Surrogate-model predictions

At the ML-estimated r²SCAN+rVV10 level, Ti3Al(0001) [P63/mmc] on LaOF(100) [P4/nmm] (remark: this method failed a lab check: work of separation) shows a work of separation W_sep of 1.38 J m⁻².
According to ML-estimated r²SCAN+rVV10, Ta2Se3(10-1) [P21/m] on ZrTe(10-10) [P-6m2] has a work of separation W_sep of 0.31 J m⁻².
At the ML-estimated r²SCAN+rVV10 level, P6/mmm SrAg5(10-10) on C2/m TaSb2(10-1) shows a work of separation W_sep of 1.64 J m⁻².
At the ML-estimated r²SCAN+rVV10 level, SiC2N4(110) [Pn-3m] on CaF2(110) [Fm-3m] shows a work of separation W_sep of 0.4 J m⁻².
At the ML-estimated r²SCAN+rVV10 level, Ag2SO4(001) [Fddd] on Na2Te(111) [Fm-3m] shows a work of separation W_sep of 0.65 J m⁻².
At the ML-estimated r²SCAN+rVV10 level, Pnma ZrGe(110) on P-6m2 WN(10-10) shows a work of separation W_sep of 1.73 J m⁻².
At the ML-estimated r²SCAN+rVV10 level, the corundum-type In2O3(01−12)/AgMg(110) interface (remark: this method failed a lab check: a work of adhesion's change between two substrates) shows a work of separation W_sep of 1.83 J m⁻².
According to ML-estimated r²SCAN+rVV10, YbSi2(11-20) [P6/mmm] on Ni2B(110) [I4/mcm] has a work of separation W_sep of 4.05 J m⁻².
According to ML-estimated r²SCAN+rVV10, BaF2(110) [Fm-3m] on Na2Te(111) [Fm-3m] has a work of separation W_sep of 0.57 J m⁻².
At the ML-estimated r²SCAN+rVV10 level, CuAl(001) [C2/m] on BaMoO3(110) [Pm-3m] shows a work of separation W_sep of 1.72 J m⁻².
At the ML-estimated r²SCAN+rVV10 level, P-3m1 HfTe2(0001) on R-3m TlBiTe2(01-12) (remark: this method failed a lab check: work of separation) shows a work of separation W_sep of 0.2 J m⁻².
According to ML-estimated r²SCAN+rVV10, ThSe(100) [Fm-3m] on LaPd3(100) [Pm-3m] has a work of separation W_sep of 2.79 J m⁻².